Surrogate-model predictions

[ML-predicted hybrid DFT (HSE06)] monoclinic hafnia, F_{i}-Se_{O} pair: binding energy for (Se_{O}–F_{i})••• from Se_{O}•••• + F_{i}′ (> 0 is attractive) = 2.31 eV
[surrogate hybrid DFT (HSE06)] 3C-SiC (space group F-43m), Fe on Si's site next to a vacancy of C: binding energy for (Fe_{Si}–V_{C})× from Fe_{Si}× + V_{C}× (> 0 is attractive) = 2.18 eV
[surrogate hybrid DFT (HSE06)] alpha-Al2O3 (space group R-3c), C on O's site next to interstitial Cr: binding energy for (C_{O}–Cr_{i})•••• from C_{O}•• + Cr_{i}•• (> 0 is attractive) = 0.43 eV